Within ML-r²SCAN, Pb2CuV4Li3Sr6O13 in Pm, no. 6 is found to have a bulk modulus B0 of 90 GPa. Within ML-r²SCAN+rVV10, Sn5V3LaTe6Se3 in Pmm2, no. 25 is found to have a bulk modulus B0 of 51.6 GPa. Within ML-r²SCAN, AuPd3P8 in R-3, no. 148 is found to have a bulk modulus B0 of 145 GPa. Sc4Pd3Ga in R-3m was studied in ML-r²SCAN, where its bulk modulus B0 equals 112 GPa.